Calculated results with some random noise added

Si-I, nearest-neighbour pair of the In_Si substitutional defect and a single Ni interstitial; approximate HSE06; transition level for +1/0 relative to the VBM: -0.03 eV
GeO2, vacancy-assisted Cl on O sites (with V_O) with charge +3, rutile; approximate r2SCAN (remark: The guest and the vacancy have formal charges of one sign, so they may repel, and be kept together only by the definition); migration enthalpy (in all three dimensions): 2.07 eV
monoclinic ZrO2 [P21/c], Cl substituting for O next to Ta at a Zr site; approximate HSE06; transition level above valence band (+4/+2): 0.29 eV
SiGe, ordered as zinc blende (the real alloy is random), F_i interstitial beside a vacancy on the Ge site; approximate HSE06 (remark: v_Ge–F_i can rearrange into a lower defect; v_Ge(0) can rearrange into a lower defect; F_i can rearrange into a lower defect); binding energy of the pair in charge state -1: 2.87 eV
β-Ga2O3, complex of substitutional F on the O sublattice and Mg at a Ga site; approximate HSE06; binding energy (positive if they attract) (F_O(+1) + Mg_Ga(0) → F_O–Mg_Ga(+1)): -0.05 eV
monoclinic HfO2 [P21/c], Ta in place of one Hf atom beside Al at a Hf site; approximate HSE06; binding energy associated with Al_Hf(-1) + Ta_Hf(0) → Al_Hf–Ta_Hf(-1): 0 eV
ZnTe, -2 state of Cd_Zn–V_Zn pair, zinc-blende; approximate r2SCAN; migration enthalpy (in all three dimensions): 1.5 eV
diamond, B on C's site next to P on C's site; approximate HSE06; binding energy of the pair in charge state 0: 0.93 eV
sapphire (Al2O3), single H interstitial adjacent to the Ga-on-Al substitution; approximate HSE06; charge-conserving binding energy for Ga_Al(0) + H_i(+1) → Ga_Al–H_i(+1): -0.39 eV
BAs, Br on interstitial sites in the -1 charge state, zinc-blende; approximate r2SCAN; diffusion barrier (in all three dimensions): 0.57 eV
Si3N4 [P63/m], 0 state of diffusing Ag interstitials, β-phase, unpaired electrons: 1; approximate r2SCAN; hopping barrier for long-range diffusion (along [0 0 1]): 0.14 eV
InP [F-43m], Sb migration by the interstitial mechanism, zinc-blende, charge +3; approximate r2SCAN; rate-limiting migration barrier (in all three dimensions): 1.24 eV
ZB GaAs, Ga_As substitutional defect paired with the H_i defect at nearest-neighbour distance; approximate HSE06; defect-pair binding energy for Ga_As(-1) + H_i(+1) → Ga_As–H_i(0): 0.93 eV
zinc-blende GaP, vacancy left by a missing Ga atom adjacent to Te substituting for P; approximate HSE06 (remark: v_Ga can rearrange into a lower defect); reaction energy gain for Te_P(+1) + v_Ga(-2) → Te_P–v_Ga(-1): 1.84 eV
sinoite (Si2N2O), first-neighbour pair formed by one Al atom in place of a host Si atom and a single P atom replacing Si; approximate HSE06; binding energy (positive if they attract) (Al_Si(0) + P_Si(+1) → Al_Si–P_Si(+1)): 0.59 eV
tetragonal SrTiO3, complex of a Fe atom occupying a Ti site and a V_O vacancy; approximate HSE06 (remark: sensitive to the host's soft mode; the perfect host can distort, which the reference lacks); binding energy in the neutral charge state: 3.19 eV
wurtzite GaN, substitutional Si on the Ga sublattice next to substitutional Sn on the Ga sublattice; approximate HSE06 (remark: at or just beyond a band edge in HSE06); transition level below conduction band (+2/0): -0.18 eV
4H-SiC, interstitial O atom, q = -2; approximate r2SCAN; migration barrier (within the (0 0 1) plane): 3.07 eV
zinc-blende ZnS [F-43m], nearest-neighbor pair of a V_Zn vacancy and the Zn vacancy; approximate HSE06 (remark: v_Zn–v_Zn can rearrange into a lower defect); position of the -2/-3 level above the VBM: 1.85 eV
wurtzite BeO [P63mc], B on the Be sublattice in the first coordination shell of one B atom in place of a host Be atom; approximate HSE06; ε(+2/0) − E_V: 6.18 eV
germanium, Ge-site O with an adjacent Ge vacancy, q = 0; approximate HSE06 (remark: At the lowest form or the saddle a carrier is only weakly bound, and spreads over much of the supercell); migration barrier (in all three dimensions): 1.38 eV
alpha-quartz SiO2 [P3221], substitutional hafnium on the silicon sublattice paired with magnesium at a silicon site; approximate HSE06 (remark: the host may rearrange around Hf_Si–Mg_Si(0)); thermodynamic 0/-1 level above the valence band: 3.58 eV
rutile SnO2 [P42/mnm], substitutional Ga on the Sn sublattice paired with a V_O vacancy; approximate HSE06; transition level above valence band (+2/+1): -0.07 eV
c-BN, Si on B's site next to a vacancy of N; approximate HSE06; ε(+1/0) − E_V: 2.68 eV